Machine-learning estimates, not calculations

HfO2 [Pca21], Re(Hf) diffusing via V(Hf) carrying total charge -1, polar orthorhombic | ML-r2SCAN | activation energy for migration: 3.04 eV
zinc-blende GaAs, Be(i)(0) | ML-r2SCAN | kinetic barrier to long-range diffusion: 0.86 eV
AlAs [F-43m], C_As–V_As complex in charge state +2, zinc-blende | ML-predicted HSE06 | migration enthalpy: 2.37 eV
YOF (yttrium oxide fluoride) [R-3m], interstitial vanadium diffusion, rhombohedral, charge state +2 | ML-predicted r2SCAN meta-GGA | migration barrier: 1.58 eV
tetragonal ZrO2, Be_Zr with a neighbouring V_Zr [-6] | surrogate r2SCAN | migration barrier: 2.08 eV
orthorhombic NiSi, vacancy-mediated O_Si (V_Si partner) | ML-r2SCAN | activation energy for migration: 1.8 eV
SiC, mobile interstitial S carrying total charge -2, 4H | surrogate HSE06 | migration enthalpy: 1.61 eV
ZnTe [F-43m], Mn in interstitial configuration in charge state +1, zinc-blende | ML-predicted r2SCAN | migration barrier: 0.43 eV
ZnO, +2 state of diffusing Pd interstitials, wurtzite | surrogate HSE06 | migration barrier: 1.07 eV
wurtzite AlN, Al-site Li with an adjacent Al vacancy [-5] | ML-estimated r2SCAN | long-range migration barrier: 2.2 eV
zinc-blende ZnSe, interstitial Pd with charge +1 | surrogate r2SCAN | rate-limiting migration barrier: 0.28 eV
GaP [F-43m], migration of interstitial Ta, zinc-blende, charge +4 | ML-r2SCAN | migration barrier: 2.16 eV
TiO2 [I41/amd], Ta_Ti + V_Ti complex, q = -3, anatase | ML-predicted r2SCAN | migration barrier: 2.81 eV
MoS2 [P63/mmc], Ni migration by the interstitial mechanism, bulk 2H, charge +2 | ML-estimated HSE06 | long-range migration barrier: 0.97 eV
Al2O3 [R-3c], +1 state of the interstitial Ni atom, corundum | ML-estimated r2SCAN | migration barrier: 2.03 eV